monoclinic NiCr$_{2}$VO$_{8}$(001) surface (No. 15), from the bulk band edges by ML-HSE => ionization potential 7.32 eV